Machine-learning estimates, not calculations

With ML-predicted r2SCAN, we obtain for the Ti_Si–V_Si complex carrying total charge +1 in 4H-SiC a migration barrier of 5.26 eV.